Estimates, from a fitted model

Columns: ML-estimated formation enthalpy [eV/atom]; ML-estimated shear modulus G [GPa]
BeAl2H8 = -0.03 12.3
Sr0.5Ca0.5FeO3 = -2.27 77
FeH2PO5 = -1.82 40.7
Tb2NCl3 (space group Pbcn, no. 60) = -2.40 23.3
NbHgRb2Cl6 (space group Fm-3m, no. 225) = -1.70 7.0
Ga2AlH9 = 0.08 8.7
SnTe2 = -0.21 14.3
ordered Cs1.5Rb1.5AsCl6 = -1.65 6.4
TmNaF4 = -3.99 33.1
CdCa2N2 = -0.68 46.8
Fe4Ni2As2Os = -0.14 57
Ti2In = -0.22 55
LiBrO2F2 = -1.13 12.8
SbNiAs = -0.27 50
B4Ir7 = -0.15 101
CrErS3 (space group Pnma, no. 62) = -1.61 50.0
CsAlH4 = -0.31 5.6
Ga4Ba9As10 = -1.09 22.9
Ce3Sb8 = -0.79 33.4
NdIO = -2.98 23.1
Sn2In4Se13 = -0.45 14.9
CaLi4N2 = -0.56 39.3
FeCaSiO4F (space group C2/c, no. 15) = -2.94 60
Ga4O7 = -2.17 79
Al3Ag = -0.05 31.6
ZnBaBr4 = -1.88 9.4
SrH2SO5 = -1.98 20.4
DyFeS3 (space group Pnma, no. 62) = -1.45 38.9
BiSr = -0.95 18.1
Cr3Dy2H8O8 = -1.77 41.0
Ni0.9Cu0.1VO5.5H4 = -1.48 28.9
YbSe3 = -1.19 22.3